Estimates, from a fitted model

For each compound: ML-estimated zero-frequency dielectric constant; ML-estimated band-gap energy [eV]; ML-estimated bulk modulus [GPa]
Sr2Mo3O8 is 14 0.93 130
TmLu2N3 is 42 1.68 190
Sr5Ta2Nb2Sb4O23 is 25 3.56 90
Gd3Se2Cl3O7 is 11 4.73 60
Sr2CdSi2O7 is 9 5.36 100
La3Mg3TaO10 is 24 4.88 150
Ba2O7PbSi2 (P-421m, no. 113) is 15 4.48 76
Yb1.88Pr0.12Si2O7 (C2/m, no. 12) is 10 4.15 150